Estimates for ideal, clean interfaces

Formula  Theory  Remark  Ideal work of separation [J m⁻²]
tetragonal InGaP$_2$ (100) [zincblende (110)] covered by TaN (10-10) (P-6m2)  ML-r2SCAN+rVV10  this method failed a lab check: work of separation  0.61
trigonal CaMg$_2$N$_2$ (0001) covered by orthorhombic Y$_4$C$_5$ (100)  ML-r2SCAN+rVV10  this method failed a lab check: work of separation  1.04
Fm-3m ZrO2(111) on C2221 Y3TaO7(110)  ML-r2SCAN+rVV10  -  3.27
hexagonal ScTe (10-10) covered by orthorhombic RuB$_2$ (100)  ML-r2SCAN+rVV10  -  1.17
Pm-3m LuPd(111) on F-43m AlAs(111)B  ML-r2SCAN+rVV10  this method failed a lab check: work of separation  2.44
hexagonal Zr (0001) covered by hexagonal Ti (0001)  ML-r2SCAN+rVV10  -  4.01
RuAl (110)/KCl (001) (rock salt type) interface  ML-r2SCAN+rVV10  this method failed a lab check: a work of adhesion's change between two substrates  0.43
orthorhombic CaTiO$_3$ (100) covered by cubic KCl (110)  ML-r2SCAN+rVV10  -  0.48
Imma Zn2SnO4(100) [spinel (110)] on I-42d CuInTe2(110)  ML-r2SCAN+rVV10  -  1.05
cubic FeNi$_3$ (110) covered by hexagonal TaS$_2$ (0001)  ML-r2SCAN+rVV10  -  2.17
tetragonal NbAs (101) covered by orthorhombic Ti$_6$Ge$_5$ (011)  ML-r2SCAN+rVV10  -  2.86
Im-3m Ta(100) on Immm Na2PtO2(001)  ML-r2SCAN+rVV10  this method failed a lab check: work of separation  1.52
monoclinic Ta$_2$Te$_3$ (20-1) covered by hexagonal TaSi$_2$ (10-11)  ML-r2SCAN+rVV10  -  0.77
P42/mnm V8N(110) on Fm-3m SrF2(110)  ML-r2SCAN+rVV10  this method failed a lab check: work of separation  1.33
rhombohedral NaYS$_2$ (10-14) covered by tetragonal Cu$_2$HgSiTe$_4$ (001)  ML-r2SCAN+rVV10  -  0.45
trigonal BaMg$_2$Bi$_2$ (0001) covered by cubic ScAl$_3$ (111)  ML-r2SCAN+rVV10  this method failed a lab check: work of separation  1.11
B3 BeTe (110) covered by PbFCl-type LaSF (001)  ML-r2SCAN+rVV10  -  0.36
Cd(0001) on YB6(111) (calcium hexaboride structure)  ML-r2SCAN+rVV10  this method has passed no lab check, and failed one on pairs that react  0.9
rhombohedral RbYS$_2$ (11-20) covered by hexagonal AcCl$_3$ (10-10)  ML-r2SCAN+rVV10  -  0.49
P63/mmc Ta2GaC(0001) on Pm-3m SrHg(100)  ML-r2SCAN+rVV10  -  2.72
I-42d MgSiAs2(101) on I4/m Ga2Te5(121)  ML-r2SCAN+rVV10  -  0.7
tetragonal Si$_3$Ge (110) [diamond structure (100)] covered by ReO3-type ScF$_3$ (110)  ML-r2SCAN+rVV10  -  0.82
Fm-3m ErAs(100) on P63/mmc Ta2GaC(0001)  ML-r2SCAN+rVV10  -  2.68
delafossite PtCoO$_2$ (01-12) covered by hexagonal SrPd$_5$ (10-10)  ML-r2SCAN+rVV10  -  1.95